Estimated by a model fitted to DFT

With estimated HSE06, we obtain for C in interstitial configuration carrying total charge 0 in ZnTe [F-43m] (zinc-blende) a migration energy of 0.72 eV.

Calculations on tin migration by the interstitial mechanism in Sc2O3 [Ia-3] (bixbyite, charge 0) with ML-predicted r2SCAN yield a long-range migration barrier of 1.27 eV.

With estimated HSE06, we obtain for I(i) carrying total charge -1 in GaP (zinc-blende) a rate-limiting migration barrier of 1.01 eV.

With estimated r2SCAN, we obtain for the I_C–V_C complex with charge -2 in 3C-SiC a migration barrier of 4.53 eV.

Calculations on the Pd interstitial in charge state +3 in HfO2 [Pca21] (polar orthorhombic) with estimated HSE06 yield a migration barrier of 2.69 eV.

Calculations on Pd atom at an interstitial site in the +2 charge state in ZrO2 [P42/nmc] (tetragonal) with ML-HSE06 yield a migration energy of 2.32 eV.

Calculations on Mo_Cd–V_Cd pair in the -2 charge state in CdTe (zinc-blende) with ML-predicted HSE06 yield a migration barrier of 1.46 eV.

Calculations on the interstitial As atom in charge state -1 in cuprite Cu2O with surrogate HSE06 yield a migration barrier of 0.67 eV.

Calculations on Ta migration by the interstitial mechanism in In2O3 [Ia-3] (bixbyite, charge +3) with surrogate r2SCAN yield an activation energy for migration of 1.87 eV.

With ML-predicted r2SCAN, we obtain for the interstitial F atom in rock-salt TaC a kinetic barrier to long-range diffusion of 1.28 eV.

Calculations on the S interstitial carrying total charge 0 in HfSiO4 (zircon-type) with estimated r2SCAN yield a migration barrier of 0.42 eV.

With ML-estimated r2SCAN, we obtain for the +2 state of mobile interstitial Pt in MgO [Fm-3m] (rock-salt) a rate-limiting migration barrier of 1.26 eV.